Estimates, from a fitted model

For each compound: ML-estimated cell parameter c [Å]; ML-estimated Debye temperature [K]; ML-estimated volume per atom [Å³]; ML-estimated thermal conductivity [W/(m K)]; ML-estimated incompressibility [gigapascals]
GdFeSbO [P4/nmm]: 8.73 264 18.46 3.0 77
Ca₃N₈O₆P₆ [P3̄]: 6.37 592 11.35 5.8 99
YFe₁.₄₄Mn₀.₅₆Si₂ [I4/mmm]: 10.44 442 15.39 10 124
K₂O₃Se [P3̄]: 8.19 257 18.64 1.4 24.5
C₂NiO₆Sr [R3̄c]: 17.80 473 11.17 3.5 89
GdIO [P4/nmm]: 9.64 201 24.5 2.7 37.8
Cl₂EuIn₂ [P6₃/mmc]: 13.13 171 28.9 2.7 28.9
Ta₀.₉₉Nb₀.₀₁Se₂ [P6₃mc]: 15.57 201 21.8 5.7 47.7
Sr6Mg2C2Ir2O17 [P63/mmc]: 13.22 395 12.43 1.7 111
DyGe₂Pd₂ [I4/mmm]: 9.98 271 17.92 22 122
Ca₀.₅₈Nd₁.₄₂FeO₄ [I4/mmm]: 13.25 449 12.65 3.3 153
Cs2MgF4 [I4/mmm]: 15.24 250 19.08 1.2 34.0
Cu0.96Zn0.04F2 [P42/mnm]: 4.698 364 11.55 3.6 80
Na₅Ni₂S₅ [I4mm]: 9.18 285 20.4 1.8 31.3
BaY₀.₇Gd₀.₃Mn₂O₅ [P4/nmm]: 8.78 411 13.08 2.5 125
Co₃ILa₅ [P6₃/mcm]: 8.92 161 28.0 0.9 38.1
Ba₂F₂Se [I4/mmm]: 9.75 253 24.9 2.7 49.0
PrCr2Ge2 [I4/mmm]: 10.53 297 18.38 4.4 88
Ag₃I₂K₃ [R3̄m]: 17.89 136 35.3 1.3 16.5
CrGe₂Nb₂ [P4/mbm]: 3.776 417 15.51 5.8 173
Ce₃CuGaS₇ [P6₃]: 5.68 283 22.2 1.1 68
YNi0.68Co3.32Si [P6/mmm]: 5.05 417 13.78 16 152
Fe₁.₇₉Ru₀.₂₁Bi [P6̄2m]: 4.973 224 16.66 5.4 96
Fe₁.₉AsRh₀.₁ [P4/nmm]: 4.859 320 13.17 2.8 132
NdCoAl4Ge2 [R-3m]: 22.12 412 18.37 19 93
B₂S₅Sr₂ [P4₁2₁2]: 11.56 285 22.1 1.4 36.9
NdFeHgO4 [R-3m]: 17.42 306 13.60 2.9 134
OOsPYb [P4/nmm]: 8.98 280 15.08 5.8 155
TiAuHg2 [P4/mmm]: 4.829 182 18.50 19 113
Li₂.₈Fe₀.₂N [P6/mmm]: 6.14 617 11.16 5.6 55
ordered HgTe₀.₇₅Se₀.₂₅ [P4/nmm]: 12.02 140 32.0 0.8 46.0
LuPt₂Si [P6₃/mmc]: 8.25 276 16.81 15 174